Estimates for ideal, clean interfaces

| Compound | Functional | Remark | Work of separation [J m⁻²] |
|---|---|---|---|
| Pbcm PbO(100)/P21 Te2O5(001) junction | estimated r2SCAN+rVV10 | - | 0.32 |
| P-421m AgYTe2(101)/Cmc21 Ag5SbS4(110) junction | estimated r2SCAN+rVV10 | - | 1 |
| Fd-3m LaRh2(100)/I4/mmm MoSi2(110) junction | estimated r2SCAN+rVV10 | - | 3.52 |
| Pm-3m TbHg(110)/Im-3m Cs(100) junction | estimated r2SCAN+rVV10 | - | 0.65 |
| Fm-3m Ir(111) on P63/mmc Be(10-11) | estimated r2SCAN+rVV10 | - | 5.27 |
| Fm-3m PbS(110) on R-3m RbLuSe2(10-14) | estimated r2SCAN+rVV10 | - | 0.56 |
| I4/mmm Y2BiO2(101)/I41md NbAs(001) junction | estimated r2SCAN+rVV10 | - | 2.18 |
| P63/mmc Tm(10-10)/I41/amd Mo2N(100) junction | estimated r2SCAN+rVV10 | - | 3.37 |
| I-42m Cu2HgGeS4(103) on I-42m Ag2ZnSnS4(103) | estimated r2SCAN+rVV10 | - | 0.96 |
| R-3m RbHoSe2(10-14) on Fm-3m Rb2O(111) | estimated r2SCAN+rVV10 | - | 0.44 |
| R-3m As(0001)/P63/mmc Cr2AlC(0001) junction | estimated r2SCAN+rVV10 | - | 2.27 |
| P4/mmm TaRu(101) on I41/amd ZrSiO4(100) | estimated r2SCAN+rVV10 | this method failed a lab check: work of separation | 1.44 |
| Cmc21 Bi2SiO5(100) on R-3m La2GeI2(0001) | estimated r2SCAN+rVV10 | - | 0.21 |
| Pbam Ru5Si3(010)/Im-3m V(110) junction | estimated r2SCAN+rVV10 | - | 5.24 |
| P4/mmm CuAu(001)/Pm-3n Nb3Au(100) junction | estimated r2SCAN+rVV10 | - | 4.26 |
| Fd-3m LiGa(100) on Cmcm Hf3AlN(010) | estimated r2SCAN+rVV10 | - | 2.71 |
| P63/mmc Ti(0001)/Fm-3m TiN(100) junction | estimated r2SCAN+rVV10 | - | 3.38 |
| P-3m1 Ta2C(0001)/Pm-3m LaMg(110) junction | estimated r2SCAN+rVV10 | - | 2.93 |
| P42/mnm MoO2(101)/R-3 CaMgC2O6(10-11) junction | estimated r2SCAN+rVV10 | this method failed a lab check: work of separation | 1.09 |
| Im-3m Nb(110) on Pnma Na2S5(110) | estimated r2SCAN+rVV10 | this method failed a lab check: work of separation | 3.21 |
| Pnma PtSi(100)/Pm-3m SrMg(110) junction | estimated r2SCAN+rVV10 | - | 2.59 |
| Fm-3m ThP(100)/I-42d AgAlSe2(110) junction | estimated r2SCAN+rVV10 | this method failed a lab check: work of separation | 1.12 |
| Fm-3m ScSb(100)/I41/a CaZnF4(001) junction | estimated r2SCAN+rVV10 | this method failed a lab check: work of separation | 0.67 |
| Pm-3m Ti3InN(100)/P42/mnm MgSb2O6(100) junction | estimated r2SCAN+rVV10 | this method failed a lab check: work of separation | 4.56 |